Every entry in this file is a machine-learned estimate of what the listed functional would return, not a calculated or measured result. Some random noise has been added.

The short answer is that the ML-predicted HSE binding energy (positive if they attract) (between neutral defects) for B on Ge's site next to Cr on Ge's site in zinc-blende SiGe (F-43m, an ordered alloy) is 0.0 eV.
For reference, the ML-predicted HSE binding energy Eb (energy released on pairing) for neutral defects for the Fe–Mn complex (Fe_Si–Mn_i) in N2OSi2 (Cmc21) is 5.9 eV.
ML-predicted r2SCAN+rVV10 relaxed film-substrate work of separation for Ru(0001) bonded to Si-terminated La₂SiO₅(010) (X1 oxyorthosilicate type) with S at an areal density of 1.6 nm^-2 in between (remark: this method failed a lab check: a work of adhesion's change between two substrates): 0.87 J m-2.
System: a Zn interstitial paired with a Ta interstitial in germanium (Ge); functional: ML-predicted HSE; binding energy (positive if they attract) (between neutral defects): 1.30 eV.
The ML-predicted HSE result for the pairing energy (isolated defects minus complex) for neutral pair from neutral constituents of interstitial Au next to interstitial Mo in wurtzite ZnO (P63mc) is 2.0 eV.
Applied to a pair made of a Pd substitutional on Zr and B in an interstitial position in monoclinic ordered Hf0.5Zr0.5O2 (Pc, an ordered alloy), ML-predicted HSE gives the E_b (positive means attraction) for neutral pair from neutral constituents as 6.8 eV.
Estimated interface segregation energy for an interstitial Nb atom at the buried interface of amorphous HfTiO₄-covered Si(001) (remark: an idealized interface; a learned potential made the glass) (ML-predicted r²SCAN): -0.1 eV.
The ML-predicted r²SCAN result for the solute segregation energy (energy with the dopant at its preferred interface site less that with it in the semiconductor) of an interface between Mo₃Si and Ge(001) containing Te substituting for Ge (remark: an idealized interface) is -1.97 eV.
Next is Mg on Ge's site next to Zn on Ge's site in diamond-cubic Ge (Fd-3m), where ML-predicted HSE puts the binding energy (positive if they attract) (between neutral defects) at about 1.0 eV.
